Q: What does ML-r²SCAN give for Y-W-Al-B metallic glass (39 at.% W, 10 at.% Al and 5 at.% B, balance Y) (remark: a learned potential made the glass)?
A: The density is 8.34 g/cm³.

Q: What does ML-r2SCAN+rVV10 give for a-S-Ge-P (43 at.% Ge and 13 at.% P, balance S) (remark: a learned potential made the glass)?
A: The density is 3.50 g/cm³.

Q: What does ML-r2SCAN+rVV10 give for a-Ta-Ge-Ti-Nb-O (cation ratio Ta:Ge:Ti:Nb = 56:24:14:6) (remark: a learned potential made the glass)?
A: The density is 6.07 g/cm³.

Q: What does ML-r²SCAN give for a-B-P-Ta (21 at.% P and 4 at.% Ta, balance B) (remark: a learned potential made the glass)?
A: The density is 5.10 g/cm³.

Q: What does ML-r2SCAN+rVV10 give for amorphous Si90Zr10 oxynitride with 66% N (remark: a learned potential made the glass)?
A: The density is 3.17 g/cm³.

Q: What does ML-r2SCAN+rVV10 give for a-S-Ge-In-Te (13 at.% Ge, 10 at.% In and 7 at.% Te, balance S) (remark: a learned potential made the glass)?
A: The density is 3.21 g/cm³.

Q: What does ML-r2SCAN+rVV10 give for a-(Zr₀.₆₅Ti₀.₂₂Hf₀.₀₇Si₀.₀₆)O₂ (remark: a learned potential made the glass)?
A: The density is 5.31 g/cm³.

Q: What does ML-r²SCAN give for Ni-P-B metallic glass (29 at.% P and 9 at.% B, balance Ni) (remark: a learned potential made the glass)?
A: The density is 6.89 g/cm³.

Q: What does ML-r2SCAN+rVV10 give for a-Y-Ti-Ge-Zr-O (cation ratio Y:Ti:Ge:Zr = 41:34:16:9) (remark: a learned potential made the glass)?
A: The density is 4.74 g/cm³.

Q: What does ML-r²SCAN give for W-Ca-B metallic glass (42 at.% Ca and 11 at.% B, balance W) (remark: a learned potential made the glass)?
A: The density is 6.88 g/cm³.

Task: estimate the ML-r2SCAN+rVV10 result for amorphous In43Ga40Sn14Fe3 oxide (remark: a learned potential made the glass).
Answer: density 6.23 g/cm³

Task: estimate the ML-r2SCAN+rVV10 result for amorphous Sn11Te67S22 (remark: a learned potential made the glass).
Answer: density 5.28 g/cm³

Q: What does ML-r2SCAN+rVV10 give for a-Al-Hf-Ta-O (cation ratio Al:Hf:Ta = 42:36:22) (remark: a learned potential made the glass)?
A: The density is 6.97 g/cm³.

Task: estimate the ML-r2SCAN+rVV10 result for a-Te-Ga-Sb-Se (13 at.% Ga, 5 at.% Sb and 5 at.% Se, balance Te) (remark: a learned potential made the glass).
Answer: density 5.58 g/cm³

Q: What does ML-r2SCAN+rVV10 give for amorphous Si82Al10C8 oxide (remark: a learned potential made the glass)?
A: The density is 2.26 g/cm³.

Task: estimate the ML-r2SCAN+rVV10 result for a-(Al₀.₅₂Ga₀.₄₈)₂O₃ (remark: a learned potential made the glass).
Answer: density 4.19 g/cm³